Machine-learning estimates, not calculations

surrogate r²SCAN+rVV10 predicts that Pm-3m ScPt(110) on Fm-3m Li3Sb(111) (remark: this method failed a lab check: work of separation) has an ideal work of separation of 1.05 J/m^2.
surrogate r²SCAN+rVV10 gives ScPd<sub>3</sub>(100) on a SrSnO<sub>3</sub>(010) substrate (remark: this method failed a lab check: work of separation) an ideal work of separation of 3.27 J/m^2.
surrogate r²SCAN+rVV10 gives R-3m SrSn2As2(0001) on Fm-3m Cu(110) an ideal work of separation of 1.33 J/m^2.
surrogate r²SCAN+rVV10 predicts that MoC(10-10) on a NaBr(110) substrate (remark: this method failed a lab check: work of separation) has an ideal work of separation of 0.45 J/m^2.
surrogate r²SCAN+rVV10 gives TaO<sub>2</sub>(110) on a ZrRh<sub>3</sub>(111) substrate an ideal work of separation of 2.33 J/m^2.
surrogate r²SCAN+rVV10 gives body-centered cubic W(111) on a CaO<sub>2</sub>(001) substrate (remark: this method failed a lab check: work of separation) an ideal work of separation of 6.71 J/m^2.
surrogate r²SCAN+rVV10 gives ThNi<sub>2</sub>(10-10) on a ZnSiAs<sub>2</sub>(110) substrate (remark: this method failed a lab check: work of separation) an ideal work of separation of 3.29 J/m^2.
surrogate r²SCAN+rVV10 gives SrCl<sub>2</sub>(110) on a LaVO<sub>4</sub>(001) substrate an ideal work of separation of 0.67 J/m^2.